Crystal  Space group  Method  Shear modulus [GPa]
Zr4Rh5Bi  P4/mmm  ML-DFT-r2SCAN  30.3